Within ML-r2SCAN+D4, a titanium(IV) oxide(0001) slab [#194] is found to have a surface formation energy of 0.27 J/m².
A (310) slab of iron aluminum silicide (Fe₂AlSi) [#221] was studied in ML-DFT-r2SCAN, where its surface formation energy equals 2.35 J/m².